Approximate values from a learned model for known or invented materials:

With ML-DFT-r2SCAN, we obtain for BaSrCuO3 (space group No. 44) a m_h* along c of 3.8 m_0. With ML-r2SCAN+rVV10, we obtain for HgF2 (space group No. 64) a m_h* along c of 3.5 m_0. With ML-r2SCAN+rVV10, we obtain for RaZn2P2 (space group No. 164) a m_h* along c of 0.93 m_0. Calculations on Rb3MnCl7 (space group No. 127) with ML-r2SCAN+U+rVV10 yield a m_h* along c of 6.4 m_0. Calculations on Ac2FeYO6 (space group No. 12) with ML-r2SCAN+U yield a m_h* along c of 2.73 m_0. Calculations on Zn4Sb4Te5S5 (space group P-3m1) with ML-r2SCAN+rVV10 yield a m_h* along c of 1.68 m_0. Calculations on Li3RbCr2O8 (space group No. 164) with ML-DFT-r2SCAN yield a m_h* along c of 6.1 m_0. With ML-r2SCAN+rVV10, we obtain for C4H3N3O (space group No. 33) a m_h* along c of 5.9 m_0. With ML-DFT-r2SCAN, we obtain for La2Al3MoO10 (space group Pnnm) a m_h* along c of 8.3 m_0. With ML-DFT-r2SCAN, we obtain for NaAgSnF6 (space group No. 163) a m_h* along c of 7.8 m_0. With ML-r2SCAN+rVV10, we obtain for ScBeTlPb2Br10 (space group P-31c) a m_h* along c of 1.68 m_0. Calculations on Rb3LiSn2Cl8 (space group No. 164) with ML-r2SCAN+U+rVV10 yield a m_h* along c of 5.0 m_0. Calculations on Li3GdI3Br3 (space group No. 8) with ML-r2SCAN+rVV10 yield a m_h* along c of 1.74 m_0. With ML-r2SCAN+U, we obtain for Ca2V4Fe2WSO19 (space group No. 146) a m_h* along c of 15.0 m_0. Calculations on HgU2I6 (space group No. 162) with ML-r2SCAN+rVV10 yield a m_h* along c of 11.7 m_0. Calculations on YGa(AsO4)2 (space group No. 119) with ML-DFT-r2SCAN yield a m_h* along c of 5.7 m_0. Calculations on SrAgScTe2Se (space group Cmcm) with ML-r2SCAN+rVV10 yield a m_h* along c of 0.89 m_0. Calculations on Cs4Ba4Sc3Ag3Cl24 (space group No. 2) with ML-r2SCAN+rVV10 yield a m_h* along c of 6.6 m_0. Calculations on ordered PdSe0.5S0.5 (space group No. 66) with ML-r2SCAN+rVV10 yield a m_h* along c of 0.95 m_0. With ML-DFT-r2SCAN, we obtain for Rb2LiAgSe2 (space group No. 72) a m_h* along c of 0.99 m_0. With ML-DFT-r2SCAN, we obtain for Cu2InVS4 (space group Ama2) a m_h* along c of 2.17 m_0. Calculations on Cs3Ca6TbAs6 (space group No. 15) with ML-r2SCAN+rVV10 yield a m_h* along c of 1.45 m_0. With ML-DFT-r2SCAN, we obtain for V3HfO7 (space group Amm2) a m_h* along c of 4.9 m_0. With ML-DFT-r2SCAN, we obtain for CrBi(AsO4)2 (space group No. 119) a m_h* along c of 3.3 m_0. Calculations on Na2BaSiSe4 (space group No. 60) with ML-r2SCAN+rVV10 yield a m_h* along c of 2.01 m_0. Calculations on Bi2Te2S (space group P-1) with ML-r2SCAN+rVV10 yield a m_h* along c of 0.59 m_0. Calculations on YAgZrS4 (space group No. 1) with ML-DFT-r2SCAN yield a m_h* along c of 0.69 m_0. With ML-DFT-r2SCAN, we obtain for AgMn3O4 (space group P63cm) a m_h* along c of 6.7 m_0. Calculations on CsK7Mg2Sc3F21 (space group No. 54) with ML-DFT-r2SCAN yield a m_h* along c of 23.7 m_0. Calculations on SrGeF6 (space group Cm) with ML-DFT-r2SCAN yield a m_h* along c of 8.0 m_0. With ML-DFT-r2SCAN, we obtain for FrNaP3 (space group No. 69) a m_h* along c of 1.16 m_0. With ML-DFT-r2SCAN, we obtain for Mg4Zn3O7 (space group No. 12) a m_h* along c of 1.83 m_0.